# Machine-learning estimates for possibly hypothetical materials

Nb2CS2/1L-WSSe (S side down) junction
functional: ML-r2SCAN+rVV10 with HSE06 band edges
remark: this method failed a lab check
electron barrier: 1.51 eV

monolayer PtS2 on Ti(0001)
functional: ML-r2SCAN+rVV10 with HSE06 band edges
remark: this method failed a lab check
electron barrier: 1.95 eV

TiS2/1L-MoSe2 junction
functional: ML-r2SCAN+rVV10 with HSE06 band edges
remark: this method failed a lab check
electron barrier: 1.73 eV

Ti (0001)/1L-PtSe2 junction
functional: ML-r2SCAN+rVV10 with HSE06 band edges
remark: this method failed a lab check
electron barrier: 1.52 eV